* Hf6Rh7Al16 (Fm-3m), Al–Rh antisite pair, charge: 0: ML-r²SCAN E_f (close antisite pair) 1.36 eV
* tetragonal HgCdTe2 (100) [zincblende (110)]/cubic Si (110) interface, lattice match 3: ML-r²SCAN+rVV10 with HSE06 band edges band offset VBM(HgCdTe2) − VBM(Si) -0.28 eV
* CaZn2Si2O7·H2O (Aea2), Zn and Ca on each other's sites, charge: 0: ML-r²SCAN E_f (close antisite pair) 1.90 eV
* a-ZnWGeOx (Zn:W:Ge = 79:16:5): ML-r²SCAN+rVV10 (remark: a learned potential made the glass) elastic modulus (E) 75 GPa